Values estimated by a neural network for known or invented materials (not calculations)

With ML-r²SCAN, we obtain for V_S^{×} in GaCuGeS4 [I-4] (μ_S at the S-rich limit) a formation enthalpy of 2.22 eV.
Calculations on V_N^{×} in Cr3LaBa3N5 [Fm-3m] (μ_N at the N-rich limit) with ML-r²SCAN+rVV10 yield a formation enthalpy of 2.81 eV.